Machine-learning estimates, not calculations

- gallium(III) nitride, Re–Fe complex (Re<sub>Ga</sub>–Fe<sub>i</sub>): ML-predicted HSE06 (remark: shallow levels aren't counted) transition level ε(0/-1) measured from the VBM 3.04 eV
- boron nitride (space group F-43m), C–P complex (C<sub>B</sub>–P<sub>N</sub>): ML-HSE06 (remark: shallow levels aren't counted) transition level ε(+1/-1) measured from the VBM 4.71 eV
- 4H-silicon carbide (space group P6<sub>3</sub>mc), Ga–Sb complex (Ga<sub>Si</sub>–Sb<sub>C</sub>): estimated HSE06 (remark: shallow levels aren't counted) transition level ε(+2/+1) measured from the VBM 0.13 eV
- carbon (space group Fd-3m), N–Ni complex (N<sub>C</sub>–Ni<sub>i</sub>): estimated HSE06 (remark: shallow levels aren't counted) transition level ε(0/-1) measured from the VBM 4.32 eV